Predictions of a model fitted to DFT for possibly hypothetical materials (not calculations):

With ML-r2SCAN+rVV10, we obtain for amorphous B0.76Hf0.13La0.11O1.565 (remark: a learned potential made the glass) a Young's modulus of 59 GPa.